Predictions of a model fitted to DFT for known or invented materials

Formula; Space group; System; Functional; Adsorption energy of CO by HSE06+D4 [eV]
In5La; No. 191; (10-10) surface plane; an ML model of the study of adsorption in HSE06+D4 (starting from r²SCAN's structures); -0.92